Estimated by a model fitted to DFT

ZnCN₂(110) (I4̄2d) with a MgAu(110) (Pm3̄m) overlayer was studied in estimated r²SCAN+rVV10 (remark: this method failed a lab check: work of separation), where its work of separation equals 0.87 J/m².
Fm-3m LaTe(100) on Fm-3m Au(100) was studied in estimated r²SCAN+rVV10, where its work of separation equals 1.87 J/m².
Y₃GaO₆(110) (Cmc2₁) with a HfO₂(001) (P4₂/nmc) overlayer was studied in estimated r²SCAN+rVV10, where its work of separation equals 1.54 J/m².
Within estimated r²SCAN+rVV10, ScCl₃(0001) (R3̄) with a TaC(100) (Fm3̄m) overlayer (remark: this method failed a lab check: work of separation) is found to have a work of separation of 0.39 J/m².
W₂B(101) (I4/mcm) with a NiB(010) (Cmcm) overlayer was studied in estimated r²SCAN+rVV10, where its work of separation equals 4.26 J/m².
Within estimated r²SCAN+rVV10, RuGa₂(111) (Fddd) with a LaH₂(111) (Fm3̄m) overlayer (remark: this method failed a lab check: work of separation) is found to have a work of separation of 1.72 J/m².
Within estimated r²SCAN+rVV10, KNdS₂(101̄4) (R3̄m) with an Al(111) (Fm3̄m) overlayer (remark: this method failed a lab check: work of separation) is found to have a work of separation of 0.62 J/m².
Within estimated r²SCAN+rVV10, Ga₂Se₃(010) (Cc) with a PbSe(110) (Fm3̄m) overlayer is found to have a work of separation of 0.57 J/m².
Within estimated r²SCAN+rVV10, Zr(0001) (P6₃/mmc) with a MoP(0001) (P6̄m2) overlayer is found to have a work of separation of 5.48 J/m².
SrMoO₄(101) (I4₁/a) with a PtF₄(110) (Fdd2) overlayer was studied in estimated r²SCAN+rVV10, where its work of separation equals 0.81 J/m².
SrS₂(112) (I4/mcm) with a ZnGa₂O₄(110) (Fd3̄m) overlayer was studied in estimated r²SCAN+rVV10, where its work of separation equals 1.05 J/m².
Ti₂N(110) (P4₂/mnm) with a Ni₅Ge₃(100) (C2) overlayer was studied in estimated r²SCAN+rVV10, where its work of separation equals 4.96 J/m².
Within estimated r²SCAN+rVV10, Ba₂PbO₄(110) (I4/mmm) with a NbSb₂(201̄) (C2/m) overlayer (remark: this method failed a lab check: work of separation) is found to have a work of separation of 1.24 J/m².
Within estimated r²SCAN+rVV10, TiRe(100) (Pm3̄m) with a Pd₂Si(101̄0) (P6̄2m) overlayer is found to have a work of separation of 4.39 J/m².
Ca(111) (Fm3̄m) with a Co₂B(101) (I4/mcm) overlayer was studied in estimated r²SCAN+rVV10, where its work of separation equals 2.69 J/m².
K₂HgO₂(110) (I4/mmm) with a FeSn(101̄0) (P6/mmm) overlayer was studied in estimated r²SCAN+rVV10 (remark: this method failed a lab check: work of separation), where its work of separation equals 1.4 J/m².
Within estimated r²SCAN+rVV10, KCuO₂(010) (Cmcm) with a Ta₅B₆(010) (Cmmm) overlayer (remark: this method failed a lab check: work of separation) is found to have a work of separation of 0.45 J/m².
Pnnm InS(100) on P213 RuSi(110) was studied in estimated r²SCAN+rVV10, where its work of separation equals 1.28 J/m².
Within estimated r²SCAN+rVV10, TiSe₂(0001) (P3̄m1) with a PtSe₂(0001) (P3̄m1) overlayer is found to have a work of separation of 0.42 J/m².
Within estimated r²SCAN+rVV10, La₂Zr₂O₇(110) (Fd3̄m) with a KrF₂(101) (I4/mmm) overlayer is found to have a work of separation of 0.73 J/m².
Within estimated r²SCAN+rVV10, Pnnm CuSe2(001) on Pa-3 PdSb2(100) is found to have a work of separation of 0.95 J/m².
Within estimated r²SCAN+rVV10, Cr₃C₂(001) (Pnma) with a Zr₃Te(100) (I4̄) overlayer is found to have a work of separation of 3.52 J/m².
Cu₂HgSiTe₄(001) (I4̄2m) with a MgTe₂O₅(110) (Pbcn) overlayer was studied in estimated r²SCAN+rVV10, where its work of separation equals 0.43 J/m².
SrCO₃(001) (Pnma) with a Ti(101̄1) (P6₃/mmc) overlayer was studied in estimated r²SCAN+rVV10 (remark: this method failed a lab check: work of separation), where its work of separation equals 1.59 J/m².
I4/mcm CoSn2(101) on I4/m Nb5Se4(100) was studied in estimated r²SCAN+rVV10, where its work of separation equals 0.77 J/m².
Within estimated r²SCAN+rVV10, Fd-3m YNi2(100) on P42/mnm TaO2(100) is found to have a work of separation of 2.48 J/m².
Within estimated r²SCAN+rVV10, Ge(100) (Fd3̄m) with a V(110) (Im3̄m) overlayer (remark: this method failed a lab check: work of separation) is found to have a work of separation of 2.95 J/m².
Within estimated r²SCAN+rVV10, P6/mmm SrPd5(0001) on Pmmn Ag3Sn(100) is found to have a work of separation of 2.99 J/m².
Within estimated r²SCAN+rVV10, InN(112̄0) (P6₃mc) with a Sr₃As₄(110) (Fdd2) overlayer is found to have a work of separation of 1.39 J/m².
Lu(101̄1) (P6₃/mmc) with a PdCoO₂(011̄2) (R3̄m) overlayer was studied in estimated r²SCAN+rVV10, where its work of separation equals 4.38 J/m².
Within estimated r²SCAN+rVV10, Ccce AuSn4(001) on P6/mmm HfB2(0001) is found to have a work of separation of 3.25 J/m².
PbF₂(111) (Fm3̄m) with a TaIr₃(111) (Pm3̄m) overlayer was studied in estimated r²SCAN+rVV10 (remark: this method failed a lab check: work of separation), where its work of separation equals 1.17 J/m².